crystal; symmetry; functional; result
Cu₃Pt₇; C2/m; ML-DFT-r2SCAN; unscreened plasma frequency 4.35 eV
VB2 on CdS(0001); -; ML-DFT-r2SCAN; interface energy 0.98 J/m^2